Estimates from a network trained on simulations for known or invented materials (not first-principles results).

compound; space group; theory; remark; result
CdZnTe2(110) with a ZrZn2 overlayer; -; ML-r2SCAN with HSE06 band edges; this method failed a lab check; electron Schottky barrier 0.48 eV
C6H20P6O8Pd; P-1, No. 2; ML-r2SCAN+rVV10; -; CBM effective mass 8.8 m₀